Estimates, from a fitted model

Columns: ML-estimated volume per atom [Å³]; ML-estimated bulk modulus [GPa]
AsRh2 14.65, 197
Ge6H4Br5Mo2S4 21.8, 19.2
RbMgGaSe3 28.8, 23.8
KCrH6C6BrO4 12.97, 15.7
orthorhombic LaCr2O5 [Pbam] 11.63, 154
H2VCO3SeF3 12.62, 16.6
Li2Eu0.76K1.24Ta3O10 12.28, 130
MnH4C5.64Al0.36Br2N2 15.29, 15.1
cubic Yb3PbC [Pm-3m] 23.4, 69
CrAs2 16.08, 121
Nd6Co10WO27 11.55, 167
SrZn2B2O6 12.03, 75
CsVSO4F2 16.72, 19.2
rhombohedral MoCl6 [R-3] 25.7, 11.6
Ca3SiAg5 22.3, 56
Pr2Ni3B6 11.72, 159
rhombohedral Na2Zr3SF12 [R-3m] 13.92, 53
NaH5C5 [Pnma] 10.18, 11.9
P2MoO8 12.76, 42.3
MgMnMo3O8 11.16, 151
CsAgWCO6 14.93, 52
TiFeCl5 23.5, 16.1
C4H2O2NSeI 15.83, 10.7
orthorhombic Ce2CoNi3 [Pnnm] 16.11, 99
orthorhombic RbH6NO6 [Cmcm] 10.80, 17.1
hexagonal Fe2S3O8 [P63mc] 13.47, 39.3
AlCu2 12.73, 123
Cs2Hg2PtCl8 29.8, 15.4
Cs3In5Sb3As3 34.4, 23.0
Cs4ZnAs14 32.7, 16.4
Ag2InAlSe4 25.6, 50.1
Ba3Ho6C2O16 14.26, 115